Estimates, from a fitted model

ML-estimated Debye temperature Θ_D [kelvins]
BaS2As2 = 215
GdCuSb2 = 210
Na5LuP4O14 = 438
Mo0.3Re0.7 = 357
Ta4C2.38N0.3 = 444
Ti0.3Ge0.7Se2 = 188
Au13Fe3 = 174
Sb2Rh3S2 = 277
Al9Ti2Sc = 620
Ru2TbAl2 = 311
Mn4AsAl = 378
CoPtHo = 245
Im-3m TaVHf = 199
NiY2Ge8 = 328
Hf2Al0.9Ge2.1 = 341
Ta0.8Pr0.2 = 193
Sr2Cu0.99Mg0.01Te3 = 191
Pmma Se2FeI = 162
P6_3mc AlPdTi = 348
Mn2BaSb2SiS2 = 223
NiAgO4P = 387
Y0.5Hf0.5Fe3 = 354
Ba2Cu12Ge3Te4Se10 = 223
ZnCsAs = 209
Fe2.92Sn0.08Ge0.94Te2 = 211
LaNi2.4Al2.6 = 378
Ag3Al7Mn = 366
C2/m Co19Er3B10 = 512
Mg2.98Pr0.02Sb2 = 226
NbTe5Pd = 172
Li0.3TaO0.2S1.8 = 263
Ni7V3 = 477